Predictions of a model fitted to DFT for real and hypothetical materials (not calculations).

Calculations on Cs2Mo5O16 (C2/c, No. 15) with ML-DFT-r2SCAN yield an estimated VBM–CBM gap of 3.24 eV. With ML-revTPSS, we obtain for ZrAu2Al (Fm-3m, No. 225) an estimated VBM–CBM gap of 0.00 eV. Calculations on Ag3Ir2Sn (P4/mmm, No. 123) with ML-DFT-r2SCAN yield an estimated VBM–CBM gap of 0.00 eV. With ML-r2SCAN+rVV10, we obtain for CdSb2F12 (P-1, No. 2) an estimated VBM–CBM gap of 5.03 eV.